Approximate values from a learned model for materials that may not exist

[ML-r2SCAN+rVV10 with HSE06 band edges] ZrSiS–single-layer SnSe interface (remark: this method failed a lab check): electron barrier height = 1.33 eV
[ML-DFT-r2SCAN] Rb3PaTe4 in Cmmm: ε∞ (r2SCAN) = 5.55
[ML-DFT-HSE06] Sc2WO6 in P212121, Sc vacancy (remark: further charges may be stable): trap level Et − Ev (+/0) = 1.57 eV
[ML-r2SCAN+rVV10] hexagonal Co(10-10) on a hexagonal SrAs(10-10) substrate (remark: this method failed a lab check): ideal work of separation = 2.15 J m⁻²
[ML-DFT-r2SCAN] MnCo2B (110) surface in Pnma: r²SCAN ΔE_ads(Cl) = -1.80 eV
[ML-r2SCAN with HSE06's shift] non-crystalline La–Hf–Ta–O (19.1 at.% La, 13.7 at.% Hf, 3.2 at.% Ta and 64 at.% O) (remark: a learned potential made the glass; this method failed a lab check): estimated Tauc-plot optical bandgap = 5.24 eV
[ML-DFT-r2SCAN] K3Mg2V9HgO27 in P-4: shear modulus = 16.6 GPa
[ML-DFT-r2SCAN] SnSi2P4 in I-42m (remark: without LO-TO splitting): top zone-centre optical mode = 486 1/cm
[ML-r2SCAN with HSE06 band edges] Ti2In5/AlGaN2(000-1) Schottky junction (remark: this method failed a lab check): electron barrier height = 1.77 eV
[ML-r2SCAN+rVV10] Ag2MnTiTe4 in Pmn21: estimated E_gap = 0.87 eV
[ML-DFT-r2SCAN] FeNi6Zn (110) surface in Fm-3m: work function φ = 4.42 eV
[ML-r2SCAN+D4] Sr4Al3GaSe10 in P63mc: ΔHf = -1.58 eV/atom
[ML-DFT-HSE06] amorphous Ge35Si29S36 (remark: a learned potential made the glass): estimated gap without tail states = 1.93 eV
[ML-DFT-r2SCAN] Ba3Mg3InN5 in P21, (001) surface, from the bulk band edges: IP = 2.19 eV
[ML-DFT-HSE06] BaRa2O3 (011) surface in Immm, from the bulk band edges: IP = 3.35 eV
[ML-DFT-r2SCAN] Ag host with H solute at T = 500 K: grain boundary segregation free energy = 0.00 eV